Approximate values: calculated results with some random noise added.

The predicted metastable transition level ε(+/2+) measured from the VBM for F on O's site next to F on O's site in α-quartz SiO2 (P3221), using approximate DFT-r2SCAN, is about 4.1 eV.
The value we adopt for the approximate DFT-r2SCAN metastable transition level ε(-/0) measured from the VBM of F on O's site in wurtzite BeO (P63mc) is about 7.40 eV.
Modelling a complex of Al-site Ge and Al-site Si (GeAl–SiAl) in sapphire (Al2O3) with approximate DFT-r2SCAN, one finds that the metastable transition level ε(2-/-) measured from the VBM is 5.58 eV.
Modelling a complex of Ga-site Si and an O vacancy (SiGa–VO) in monoclinic Ga2O3 with approximate DFT-r2SCAN, one finds that the metastable transition level ε(+/2+) measured from the VBM is about 1.4 eV.
